Values estimated by a neural network (not simulated directly).

1. Rh2BiTe3 (P-3m1), (0001) face: ML-r²SCAN+rVV10 surface energy 0.41 J/m2